Calculated results with some random noise added

Compound  Case  Method  Remark  Transition level for -1/-3 relative to the VBM [eV]
monoclinic HfO2  Ti at a Hf site paired with a N_i interstitial  approximate HSE06  Ti_Hf–N_i(-3) can rearrange into a lower defect; Ti_Hf–N_i can rearrange into a lower defect  3.66